Machine-learning estimates, not calculations

{"compound": "wurtzite GaN", "system": "As_Ga-F_i pair", "method": "ML-predicted HSE06", "binding energy (positive if they attract) (As_Ga(0) + F_i(-1) → As_Ga–F_i(-1)) [eV]": 0.51}
{"compound": "baddeleyite-type HfO2", "system": "complex of the Hf vacancy and a Mn atom at an interstitial site", "method": "ML-predicted HSE06", "binding energy (positive if they attract) (v_Hf(-4) + Mn_i(+2) → v_Hf–Mn_i(-2)) [eV]": 4.67}
{"compound": "4H-SiC", "space_group": "P63mc", "system": "Be on Si's site next to Mo on C's site", "method": "estimated HSE06", "energy lowering upon pairing, Be_Si(-1) + Mo_C(+2) → Be_Si–Mo_C(+1) [eV]": 2.86}
{"compound": "bulk hexagonal BN", "system": "nearest-neighbor pair of a C_i interstitial and Ga in place of one B atom", "method": "surrogate HSE06", "stabilization energy of the pair in Ga_B(0) + C_i(0) → Ga_B–C_i(0) [eV]": 0.78}
{"compound": "ZB GaAs", "system": "Si on the Ga site beside Na in place of one Ga atom", "method": "estimated HSE06", "pair binding energy (Na_Ga(-2) + Si_Ga(+1) → Na_Ga–Si_Ga(-1)) [eV]": 0.69}
{"compound": "α-Al2O3", "system": "nearest-neighbour pair of the Hf_Al substitutional defect and Ta substituting for Al", "method": "ML-HSE06", "binding energy (positive if they attract) (Hf_Al(+1) + Ta_Al(+1) → Hf_Al–Ta_Al(+2)) [eV]": -0.05}
{"compound": "rutile SnO2", "system": "Si_Sn substitution beside lanthanum on the tin site", "method": "estimated HSE06", "pair binding energy at total charge -1 [eV]": 0.52}
{"compound": "baddeleyite (ZrO2)", "system": "nearest-neighbour configuration of substitutional Sr on the Zr site and Li occupying one Zr site", "method": "ML-predicted HSE06", "binding energy of the complex formed via Li_Zr(-1) + Sr_Zr(0) → Li_Zr–Sr_Zr(-1) [eV]": 1.68}
{"compound": "diamond-cubic Ge", "space_group": "Fd-3m", "system": "complex of Te on the Ge site and a F interstitial", "method": "ML-HSE06", "neutral complex dissociation energy [eV]": 1.54}
{"compound": "zinc-blende SiGe", "system": "B_Ge-K_Si complex, an ordered alloy", "method": "ML-estimated HSE06", "binding energy, neutral complex from neutral partners [eV]": 1.41}
{"compound": "β-Ga2O3", "system": "nearest-neighbor pair of an extra, interstitial potassium atom and fluorine on the oxygen site", "method": "ML-predicted HSE06", "binding energy evaluated at the conduction band's bottom [eV]": -0.36}
{"compound": "zinc-blende InP", "space_group": "F-43m", "system": "complex of calcium replacing an indium atom and substitutional niobium on the indium sublattice", "method": "ML-predicted HSE06", "energy lowering upon pairing, Ca_In(-1) + Nb_In(+1) → Ca_In–Nb_In(0) [eV]": 0.37}
{"compound": "zinc-blende ZnTe", "system": "F_Te-Na_Zn pair", "method": "ML-estimated HSE06", "complex binding energy for total charge 0 [eV]": 1.25}
{"compound": "α-quartz SiO2", "system": "first-neighbour pair formed by an interstitial Be atom and Cd occupying one Si site", "method": "ML-HSE06", "binding energy (positive if they attract) (Fermi level at mid-gap) [eV]": 3.93}
{"compound": "β-Si3N4", "system": "C substituting for N as a nearest neighbour of interstitial Cr", "method": "estimated HSE06", "neutral binding energy [eV]": 2.92}
{"compound": "wurtzite AlN", "space_group": "P63mc", "system": "nearest-neighbour pair of the H interstitial and one Mn atom in place of a host Al atom", "method": "ML-predicted HSE06", "energy released by the reaction Mn_Al(-1) + H_i(-1) → Mn_Al–H_i(-2) [eV]": -0.38}
{"compound": "alpha-quartz GeO2", "system": "P_Ge-Cr_i pair", "method": "ML-predicted HSE06", "binding energy at E_F = the host's own trapped hole's level [eV]": -1.23}
{"compound": "silicon", "system": "Li_i interstitial beside a Se_Si substitution", "method": "ML-estimated HSE06", "binding energy, neutral complex from neutral partners [eV]": 0.54}
{"compound": "Hf0.5Zr0.5O2 in hafnia's polar orthorhombic form, with Hf and Zr in alternate (001) planes", "system": "lanthanum replacing a hafnium atom paired with an extra, interstitial nitrogen atom", "method": "surrogate HSE06", "binding energy (Fermi level at mid-gap) [eV]": 0.19}
{"compound": "cubic Sc2O3", "space_group": "Ia-3", "system": "nearest-neighbor pair of a beryllium atom at an interstitial site and tantalum replacing a scandium atom", "method": "estimated HSE06", "equilibrium binding energy at mid-gap [eV]": -0.89}
{"compound": "MgO", "space_group": "Fm-3m", "system": "C on the O sublattice next to one Co atom in an interstitial position", "method": "ML-estimated HSE06", "binding energy (positive if they attract) (C_O(+3) + Co_i(+2) → C_O–Co_i(+5)) [eV]": -1.04}
{"compound": "bixbyite In2O3", "space_group": "Ia-3", "system": "complex of the W_In substitutional defect and Sr occupying one In site at nearest-neighbour separation", "method": "ML-HSE06", "binding energy for all-neutral constituents [eV]": 3.32}